Surrogate-model predictions

ML-estimated HSE06 hybrid DFT predicts that interstitial Cr adjacent to interstitial F in monoclinic zirconium dioxide (P2₁/c) (remark: shallow levels aren't counted) has a (+3/+2) charge transition level below the CBM of 4.54 eV.